CeO₆SbSn₂ (C2/c) by ML-r²SCANh → high-frequency relative permittivity 4.6
K14Cu12O13 (Pm-3m) by ML-r²SCAN+U and HSE06 → high-frequency relative permittivity 3.0
BiNa₃Se₄ (I-43m) by ML-r²SCAN → electronic contribution to the dielectric constant from r2SCAN 7.1
Mo₂O₁₁Ta₂ (Imm2) by ML-r²SCAN → electronic contribution to the dielectric constant from r2SCAN 4.7